Output of a DFT surrogate for real and hypothetical materials (not calculations).

When Zn₃Ti₄Rh₄Cu₃Sb₇ (space group R3) is calculated with ML-r²SCAN, the shear modulus is 50 GPa.

We ran ML-r²SCAN with hybrid band edges on amorphous Tm0.5Zn0.5O0.91N0.23 on GaN (remark: a learned potential made the glass; this method failed a lab check; 4f levels left out) and found that its conduction-band offset ΔEc (Tm₀.₅Zn₀.₅O₀.₉₁N₀.₂₃ minus GaN) is 0.26 eV.